A machine-learned model estimated all of the following values to approximate the stated functional; they are not calculations or measurements. Some random noise has been added.

If ML-HSE06 is used for a cluster of three Be and one S substituted next to a vacancy in α-germanium, the resulting vacancy-dopant cluster binding energy (amount by which the neutral cluster lies below all its isolated neutral parts) is 4.3 eV.
Applied to a carbon–beryllium defect pair ($\mathrm{C_{i}}$–$\mathrm{Be_{Si}}$) in Si, ML-HSE06 gives the E$_{bind}$ for neutral pair from neutral constituents (positive means attraction) as about 2.77 eV.
For a system consisting of interstitial nitrogen added to the In4V cluster in diamond cubic Si (Fd-3m, cubic), the ML-HSE06 incremental binding energy (separate cluster and interstitial minus the combined complex, all neutral) is 1.9 eV.
The ML-HSE06 data give the attachment energy (one extra neutral interstitial joining a neutral cluster, positive if bound) for the Zn3V cluster in diamond-cubic Ge (Fd-3m) with an interstitial cobalt atom attached as 1.6 eV.
Evaluating the total vacancy-dopant binding energy for a single Mg3ZnV defect in diamond cubic Si (Fd-3m) (remark: all defects neutral) with ML-HSE06 gives 6.4 eV.
Note on the P–Sr complex (P_Ge–Sr_Ge) in zinc-blende Si0.5Ge0.5 (F-43m, #216, alloy with ordered site occupancy): binding energy (energy released on pairing) for neutral defects with ML-HSE06 is 0.9 eV.
Going by ML-HSE06, the vacancy-dopant cluster binding energy (amount by which the neutral cluster lies below all its isolated neutral parts) for a cluster of one B and one Si substituted next to a vacancy in diamond-cubic Ge (Fd-3m) should be 0.0 eV.
ML-HSE06 Eb (energy cost of separating the pair) for neutral defects for a nearest-neighbor Ga_{Si}–N_{Ge} pair in zinc-blende SiGe (modeled as an ordered alloy): about 1.8 eV.
The short answer is that the ML-HSE06 interstitial trapping energy for an interstitial copper atom bound to the vacancy-dopant cluster SV in diamond cubic Si (Fd-3m) (remark: all defects neutral) is about 3.61 eV.
ML-HSE06 puts the binding energy (positive if they attract) (between neutral defects) for a defect pair of a substitutional iron dopant and the ruthenium interstitial in diamond-cubic Ge (Fd-3m) at 1.9 eV.
Property: sequential binding energy (energy with which the preformed neutral cluster holds one further neutral interstitial); system: an interstitial hafnium atom trapped by a monovacancy with four Si substituted in its first shell in Ge (germanium); ML-HSE06 value: 3.9 eV.
We report the ML-HSE06 binding energy (positive if they attract) (between neutral defects) for an Au interstitial paired with a Pd interstitial in zinc-blende SiGe (F4̄3m, no. 216, ordered alloy) as 1.13 eV.
For a system consisting of In on Ge's site next to Pt on Ge's site in zinc-blende SiGe (F-43m, an ordered alloy), the ML-HSE06 Eb (positive means attraction) for neutral pair from neutral constituents is 0.7 eV.
In the case of Cl on Si's site next to Zr on Si's site in diamond cubic Si (Fd-3m), the binding energy (neutral defects, positive if bound) from ML-HSE06 is 2.63 eV.
Next is the aluminum–molybdenum complex (Al_Ge–Moᵢ) in diamond-cubic germanium (Fd-3m), where ML-HSE06 puts the binding energy (positive if they attract) (between neutral defects) at 1.26 eV.
ML-HSE06 binding energy Eb (energy released on pairing) for neutral defects for a complex of a lithium interstitial defect and copper at the germanium position (Li_i–Cu_Ge) in zinc blende SiGe (F-43m, cubic, an ordered alloy): 1.5 eV.
